## SrLa2Nb2WO12 in No. 14, 300 K
ML-r2SCAN results
isotopically pure lattice thermal conductivity: 1.6 W/(m K)

## Ga3AsSe3 in No. 8, 300 K
ML-r2SCAN+rVV10 results
isotopically pure lattice thermal conductivity: 8 W/(m K)

## GaRuSbO6 in P42nm, at 300 K
ML-r2SCAN results
isotopically pure lattice thermal conductivity: 28 W/(m K)

## NaMgGaSe3 in No. 8
ML-r2SCAN results
mean lattice thermal conductivity with one isotope of each element at 300 K by the Boltzmann equation in r2SCAN: 3 W/(m K)

## CaSb2O6 in R-3c, temperature: 300
ML-r2SCAN results
mean lattice thermal conductivity with one isotope of each element at 300 K by the Boltzmann equation in r2SCAN: 14 W/(m K)

## Nd2Pd2O5 in No. 84, 300 K
ML-r2SCAN results
isotopically pure lattice thermal conductivity: 8 W/(m K)

## CaHoAgTe3 in No. 11, 300 K
ML-r2SCAN+rVV10 results
isotopically pure lattice thermal conductivity: 1.2 W/(m K)

## ZrTiCu4O8 in No. 15, 300 K
ML-r2SCAN results
isotopically pure lattice thermal conductivity: 5 W/(m K)